Surrogate-model predictions

{"compound": "I-42m V3S(110)/P63/mmc VP(10-10)", "method": "surrogate r2SCAN+rVV10", "interfacial work of separation [J/m^2]": 2.9}
{"compound": "P4/mmm CoPt(100)/P-6m2 WN(10-10)", "method": "surrogate r2SCAN+rVV10", "interfacial work of separation [J/m^2]": 2.8}
{"compound": "P-3m1 HfTe2(0001)/R-3m PtTe(0001)", "method": "surrogate r2SCAN+rVV10", "interfacial work of separation [J/m^2]": 0.4}
{"compound": "Cmcm NiB(111)/P42/mnm SnO2(100)", "method": "surrogate r2SCAN+rVV10", "remark": "this method failed a lab check: work of separation", "interfacial work of separation [J/m^2]": 1.5}
{"compound": "Fm-3m Cu(111)/Im-3m Nb(100)", "method": "surrogate r2SCAN+rVV10", "interfacial work of separation [J/m^2]": 3.4}
{"compound": "Im-3m Na(111)/4H SiC(0001)B", "method": "surrogate r2SCAN+rVV10", "remark": "this method failed a lab check: work of separation", "interfacial work of separation [J/m^2]": 2.3}
{"compound": "Fm-3m Pt(100)/Pnma FeB(210)", "method": "surrogate r2SCAN+rVV10", "interfacial work of separation [J/m^2]": 4.4}
{"compound": "Pm-3m YZn(100) on R-3 ZnTiO3(0001)", "method": "surrogate r2SCAN+rVV10", "remark": "this method failed a lab check: work of separation", "interfacial work of separation [J/m^2]": 2.8}